# Values estimated by a neural network for real and hypothetical materials

- InP(110) on YFeO3(110): ML-r2SCAN+rVV10 with HSE06 band edges valence band step from YFeO3 to InP 1.81 eV
- P-3m1 BaMg2Bi2(0001) on Fd-3m C(110): ML-r2SCAN+rVV10 with HSE06 band edges valence band step from C to BaMg2Bi2 1.19 eV
- SnO(001) on AlN(10-10), lattice match 2: ML-r2SCAN+rVV10 with HSE06 band edges valence band step from AlN to SnO 2.11 eV
- Fm-3m KI(100) on P-4m2 InGaP2(001) [zincblende (100)]: ML-r2SCAN+rVV10 with HSE06 band edges valence band step from InGaP2 to KI -1.78 eV
- R-3m NaErS2(10-14) on P63mc GaN(10-10): ML-r2SCAN+rVV10 with HSE06 band edges (remark: 4f levels left out) valence band step from GaN to NaErS2 -0.12 eV
- Lu2O3(110) on CdP2(100): ML-r2SCAN+rVV10 with HSE06 band edges valence band step from CdP2 to Lu2O3 -2.20 eV
- SrMg2As2(0001) on AgCoO2(10-10): ML-r2SCAN+rVV10 with HSE06 band edges valence band step from AgCoO2 to SrMg2As2 1.48 eV
- Fm-3m Cs2SnCl6(110) on P4/nmm SnO(001): ML-r2SCAN+rVV10 with HSE06 band edges valence band step from SnO to Cs2SnCl6 -3.67 eV
- Na3OCl(100) on Bi2TeO5(100): ML-r2SCAN+rVV10 with HSE06 band edges valence band step from Bi2TeO5 to Na3OCl -0.29 eV
- Ba2SnO4(001) on CdSnAs2(110): ML-r2SCAN+rVV10 with HSE06 band edges valence band step from CdSnAs2 to Ba2SnO4 -2.04 eV
- I41/a BaWO4(001) on P63mc BeO(0001)A: ML-r2SCAN+rVV10 with HSE06 band edges valence band step from BeO to BaWO4 -0.32 eV
- P42/mnm MgF2(110) on Fd-3m ZnGa2O4(111), fit 2: ML-r2SCAN+rVV10 with HSE06 band edges valence band step from ZnGa2O4 to MgF2 -4.13 eV
- Si2N2O(110) on PrBr3(10-10): ML-r2SCAN+rVV10 with HSE06 band edges (remark: 4f levels left out) valence band step from PrBr3 to Si2N2O 0.57 eV
- LuTaO4(11-1) on Ca4P2O(001): ML-r2SCAN+rVV10 with HSE06 band edges valence band step from Ca4P2O to LuTaO4 -3.75 eV
- ZrS2(0001) on Li2AgSb(110): ML-r2SCAN+rVV10 with HSE06 band edges valence band step from Li2AgSb to ZrS2 -1.76 eV
- Bi2Al4O9(100) on SrCN2(01-12), lattice match 2: ML-r2SCAN+rVV10 with HSE06 band edges valence band step from SrCN2 to Bi2Al4O9 -0.73 eV
- Ag2SO4(111) on NaHoS2(0001): ML-r2SCAN+rVV10 with HSE06 band edges (remark: 4f levels left out) valence band step from NaHoS2 to Ag2SO4 -0.27 eV
- ZnGa2O4(110) on InN(11-20): ML-r2SCAN+rVV10 with HSE06 band edges valence band step from InN to ZnGa2O4 -1.64 eV
- Bi12GeO20(100) on DyNiSb(110): ML-r2SCAN+rVV10 with HSE06 band edges (remark: 4f levels left out) valence band step from DyNiSb to Bi12GeO20 -2.67 eV
- cubic CdS(110) on Cu2ZnSnS4(100), lattice match 2: ML-r2SCAN+rVV10 with HSE06 band edges valence band step from Cu2ZnSnS4 to CdS -0.88 eV
- MgBr2(0001) on BeS(100): ML-r2SCAN+rVV10 with HSE06 band edges valence band step from BeS to MgBr2 -1.89 eV
- Te(10-10) on BaSi2O5(100): ML-r2SCAN+rVV10 with HSE06 band edges valence band step from BaSi2O5 to Te 2.20 eV
- Bi2O2Se(112) on CrCl3(0001): ML-r2SCAN+rVV10 with HSE06 band edges valence band step from CrCl3 to Bi2O2Se 2.81 eV
- Ia-3 Lu2O3(110) on Fd-3m Ge(110): ML-r2SCAN+rVV10 with HSE06 band edges valence band step from Ge to Lu2O3 -3.54 eV
- AlSb(110) on SiO2(001) (I-42d), lattice match 2: ML-r2SCAN+rVV10 with HSE06 band edges valence band step from SiO2 to AlSb 4.32 eV
- SnTe(100) on Ba2ZnN2(001): ML-r2SCAN+rVV10 with HSE06 band edges valence band step from Ba2ZnN2 to SnTe 0.28 eV
- KErS2(0001) on Ho2O2Se(0001): ML-r2SCAN+rVV10 with HSE06 band edges (remark: 4f levels left out) valence band step from Ho2O2Se to KErS2 2.26 eV
- AgBr(100) on Ga2AsP(100) [zincblende (110)]: ML-r2SCAN+rVV10 with HSE06 band edges valence band step from Ga2AsP to AgBr -0.91 eV
- KF(100) on WSe2(0001): ML-r2SCAN+rVV10 with HSE06 band edges valence band step from WSe2 to KF -2.94 eV
- NaHF2(11-20) on Li2AgSb(110): ML-r2SCAN+rVV10 with HSE06 band edges valence band step from Li2AgSb to NaHF2 -7.25 eV
- MgGeP2(001) on MgO(100): ML-r2SCAN+rVV10 with HSE06 band edges valence band step from MgO to MgGeP2 1.47 eV
- Ba2ZnO3(001) on t-ZrO2(101): ML-r2SCAN+rVV10 with HSE06 band edges valence band step from ZrO2 to Ba2ZnO3 0.86 eV